Surrogate-model predictions

According to surrogate r2SCAN, Al_i^-1 in Si [Fd-3m] (diamond-cubic) has a kinetic barrier to long-range diffusion of 0.97 eV.
According to estimated HSE06, Ni atom at an interstitial site carrying total charge +2 in In0.5Ga0.5As, with In and Ga in alternate (001) planes (the real alloy is mostly random) has a migration barrier of 0.64 eV.